A neutral gadolinium-site vacancy in tetragonal GdPtGa6 (space group P4/mmm) (under gadolinium-rich conditions) was studied in ML-r²SCAN, where its E_f equals 3.0 eV.

A neutral nickel-site vacancy in rhombohedral Y2Ni3Ga (space group R-3m) (under nickel-rich conditions) was studied in ML-r²SCAN, where its E_f equals 1.4 eV.

A neutral strontium-site vacancy in monoclinic SrBiO3 (under strontium-rich conditions) was studied in ML-r²SCAN, where its E_f equals 7.4 eV.

Within ML-r²SCAN, a neutral sulfur-site vacancy in orthorhombic SO3 (space group Pbcn) (under sulfur-rich conditions) is found to have an E_f of 7.0 eV.

A neutral oxygen-site vacancy in tetragonal LaBiTeO2 (space group I4/mmm) (under oxygen-rich conditions) was studied in ML-r²SCAN, where its E_f equals 4.5 eV.

A neutral zinc-site vacancy in tetragonal Pt6AuZn (space group P4/mmm) (under zinc-rich conditions) was studied in ML-r²SCAN, where its E_f equals 2.1 eV.

A neutral nitrogen-site vacancy in triclinic C17H13NO (space group P-1) (under nitrogen-rich conditions) was studied in ML-r²SCAN, where its E_f equals 2.2 eV.

Within ML-r²SCAN, a neutral oxygen-site vacancy in cubic Ba7Ta8O24 (space group Pm-3m) (under oxygen-rich conditions) is found to have an E_f of 7.1 eV.

A neutral sulfur-site vacancy in monoclinic As3SbS6 (space group P21/m) (under sulfur-rich conditions) was studied in ML-r²SCAN+rVV10, where its E_f equals 0.9 eV.

Within ML-r²SCAN+rVV10, a neutral sulfur-site vacancy in monoclinic Cs2YP2S7 (space group C2) (under sulfur-rich conditions) is found to have an E_f of 1.2 eV.

A neutral iron-site vacancy in monoclinic Fe2Pd5 (space group C2/c) (under iron-rich conditions) was studied in ML-r²SCAN, where its E_f equals 1.4 eV.

A neutral barium-site vacancy in orthorhombic BaAgP3O9 (space group P212121) (under barium-rich conditions) was studied in ML-r²SCAN, where its E_f equals 9.8 eV.

Within ML-r²SCAN, a neutral carbon-site vacancy in hexagonal Y2Al3C4 (space group P63/mmc) (under carbon-rich conditions) is found to have an E_f of 1.5 eV.

Within ML-r²SCAN, a neutral oxygen-site vacancy in orthorhombic NaBi3O4I2 (space group Amm2) (under oxygen-rich conditions) is found to have an E_f of 3.6 eV.

A neutral selenium-site vacancy in cubic HfPSe (space group P213) (under selenium-rich conditions) was studied in ML-r²SCAN+rVV10, where its E_f equals 2.6 eV.

A neutral oxygen-site vacancy in cubic SrIr3Bi4O12 (space group Im-3m) (under oxygen-rich conditions) was studied in ML-r²SCAN, where its E_f equals 2.4 eV.

A neutral nitrogen-site vacancy in rhombohedral Hf2AlN (space group R-3m) (under nitrogen-rich conditions) was studied in ML-r²SCAN, where its E_f equals 4.3 eV.

A neutral oxygen-site vacancy in orthorhombic ScAlO3 (space group Cmc21) (under oxygen-rich conditions) was studied in ML-r²SCAN, where its E_f equals 6.6 eV.

A neutral gallium-site vacancy in monoclinic FeGaO3 (space group P21/m) (under gallium-rich conditions) was studied in ML-r²SCAN, where its E_f equals 8.0 eV.

A neutral vanadium-site vacancy in rhombohedral V9Mn8Fe2 (space group R3) (under vanadium-rich conditions) was studied in ML-r²SCAN, where its E_f equals 2.4 eV.

A neutral iron-site vacancy in cubic ZnFeCo11Rh3 (space group F-43m) (under iron-rich conditions) was studied in ML-r²SCAN, where its E_f equals 1.7 eV.

Within ML-r²SCAN, a neutral selenium-site vacancy in monoclinic CsKIn8Se14 (space group C2/m) (under selenium-rich conditions) is found to have an E_f of 0.8 eV.

Within ML-r²SCAN, a neutral aluminum-site vacancy in tetragonal LaPd2Al2 (space group P4/nmm) (under aluminum-rich conditions) is found to have an E_f of 1.8 eV.

Within ML-r²SCAN+rVV10, a neutral selenium-site vacancy in orthorhombic Cs2PdSe2 (space group Immm) (under selenium-rich conditions) is found to have an E_f of 2.9 eV.